Machine-learning estimates for real and hypothetical materials (not first-principles results)

We ran ML-r²SCAN+rVV10 on NaPbPS4 [No. 162] and found that its shear modulus is 12.0 GPa.
We ran ML-DFT (r2SCAN) on amorphous Si88La9Cu3 oxynitride with 35% N (remark: a learned potential made the glass) and found that its static dielectric constant is 7.43.